Learned estimates of DFT results (not simulated directly):

[ML-r²SCAN+rVV10] (1 3 1)-oriented orthorhombic Rh3InTe2 surface [Cmcm, orthorhombic]: work function φ = 4.62 eV
[ML-DFT (r2SCAN)] Zn2CoNiF8 [P4/m], (310) surface: ionization potential = 6.14 eV